Crystal & Theory & Remark & Work per unit area to separate the interface into two free surfaces [J m⁻²] \\
\hline
I4/mcm Ta2Ni(110) on P63/mmc MoSe2(0001), fit 2 & ML-r2SCAN+rVV10 & this method failed a lab check & 1.81 \\
MoO$_{3}$(100) [Pnma]/GeSb$_{2}$Te$_{4}$(0001) [R-3m] junction & ML-r2SCAN+rVV10 & this method failed a lab check & 0.27 \\
Tl(0001) [P6$_{3}$/mmc]/WTe$_{2}$(001) [Pmn2$_{1}$] junction & ML-r2SCAN+rVV10 & this method failed a lab check & 0.52 \\
P43212 SiO2(100) on I4/mmm MoSi2(110) & ML-r2SCAN+rVV10 & this method failed a lab check & 2.35 \\
TiGe$_{2}$(001) [Fddd]/AlSb(110) [F-43m] junction, lattice match 2 & ML-r2SCAN+rVV10 & this method failed a lab check & 1.24 \\
TaN(100) [Fm-3m]/Th(111) [Fm-3m] junction, lattice match 2 & ML-r2SCAN+rVV10 & this method failed a lab check & 2.65 \\
Im-3m Na(100) on P4/mbm Nb3B2(100), fit 3 & ML-r2SCAN+rVV10 & this method failed a lab check & 1.35 \\
InGaO$_{3}$(10-12) [P6$_{3}$/mmc]/ZnS(110) [F-43m] junction & ML-r2SCAN+rVV10 & this method failed a lab check & 0.98 \\
ZnRh$_{2}$O$_{4}$(100) [Fd-3m]/Sb$_{2}$Te$_{2}$Se(0001) [R-3m] junction & ML-r2SCAN+rVV10 & this method failed a lab check & 1.26 \\
KF(100) [Fm-3m]/ZrO$_{2}$(110) [Pca2$_{1}$] junction & ML-r2SCAN+rVV10 & this method failed a lab check & 0.92 \\
LaRh(010) [Cmcm]/HfMo$_{2}$(110) [Fd-3m] junction & ML-r2SCAN+rVV10 & this method failed a lab check & 2.99 \\
Nb$_{3}$Te$_{4}$(10-10) [P6$_{3}$/m]/W(100) [Im-3m] junction & ML-r2SCAN+rVV10 & this method failed a lab check & 2.60 \\